Estimates for ideal, clean interfaces

Task: estimate the estimated r2SCAN+rVV10 result for Pt2Si(101) on top of CaH2(001) (remark: this method failed a lab check: work of separation).
Answer: W_sep 1.61 J m⁻²